Task: estimate the ML-r²SCAN+rVV10 with HSE06 band edges result for Cmcm InPO4(010) on P-31m CaSb2O6(10-11).
Answer: valence offset (film less substrate) 0.12 eV

Task: estimate the ML-r²SCAN+rVV10 with HSE06 band edges result for Fm-3m SnTe(110) on P21/c As2Se3(010).
Answer: valence offset (film less substrate) 1.42 eV

Task: estimate the ML-r²SCAN+rVV10 with HSE06 band edges result for trigonal SrSb<sub>2</sub>O<sub>6</sub>(11-20) deposited on cubic Si(111).
Answer: valence offset (film less substrate) -3.66 eV

Q: What does ML-r²SCAN+rVV10 with HSE06 band edges give for tetragonal Li<sub>2</sub>CN<sub>2</sub>(101) deposited on hexagonal BeO(10-10)?
A: The valence offset (film less substrate) is 2.40 eV.

Task: estimate the ML-r²SCAN+rVV10 with HSE06 band edges result for cubic RbI(110) deposited on hexagonal CuScO<sub>2</sub>(11-20).
Answer: valence offset (film less substrate) -1.14 eV

Q: What does ML-r²SCAN+rVV10 with HSE06 band edges give for Pmn21 Cu2ZnSiS4(010) on P42/mnm MnF2(100)?
A: The valence offset (film less substrate) is 1.48 eV.

Q: What does ML-r²SCAN+rVV10 with HSE06 band edges give for P-3m1 La2O3(01-11) on Pna21 LiB3O5(100)?
A: The valence offset (film less substrate) is 1.73 eV.

Task: estimate the ML-r²SCAN+rVV10 with HSE06 band edges result for Pnma CaTiO3(010) on Pnma Sb2Se3(101).
Answer: valence offset (film less substrate) -1.73 eV

Q: What does ML-r²SCAN+rVV10 with HSE06 band edges give for monoclinic Ba<sub>3</sub>As<sub>14</sub>(010) deposited on orthorhombic Au<sub>2</sub>O<sub>3</sub>(010)?
A: The valence offset (film less substrate) is 0.72 eV.

Q: What does ML-r²SCAN+rVV10 with HSE06 band edges give for cubic Na<sub>2</sub>Se(110) deposited on monoclinic HfS<sub>3</sub>(001), coincidence cell 2?
A: The valence offset (film less substrate) is 1.04 eV.

Task: estimate the ML-r²SCAN+rVV10 with HSE06 band edges result for cubic Rb<sub>2</sub>S(110) deposited on trigonal ZrSe<sub>2</sub>(0001), coincidence cell 2.
Answer: valence offset (film less substrate) 0.09 eV

Q: What does ML-r²SCAN+rVV10 with HSE06 band edges give for olivine-type Ca<sub>2</sub>GeO<sub>4</sub>(101) deposited on sulvanite-type Cu<sub>3</sub>TaTe<sub>4</sub>(110)?
A: The valence offset (film less substrate) is -2.37 eV.

Task: estimate the ML-r²SCAN+rVV10 with HSE06 band edges result for trigonal La<sub>2</sub>O<sub>3</sub>(0001) deposited on cubic GeTe(110).
Answer: valence offset (film less substrate) -2.90 eV

Q: What does ML-r²SCAN+rVV10 with HSE06 band edges give for rhombohedral RbLaO<sub>2</sub>(10-14) deposited on rhombohedral CaPtF<sub>6</sub>(11-20)?
A: The valence offset (film less substrate) is 2.76 eV.

Q: What does ML-r²SCAN+rVV10 with HSE06 band edges give for tetragonal CaMoO<sub>4</sub>(101) deposited on rhombohedral Sb<sub>2</sub>TeSe<sub>2</sub>(0001)?
A: The valence offset (film less substrate) is -2.23 eV.

Task: estimate the ML-r²SCAN+rVV10 with HSE06 band edges result for cubic InSb(110) deposited on hexagonal SrP(10-10).
Answer: valence offset (film less substrate) 0.20 eV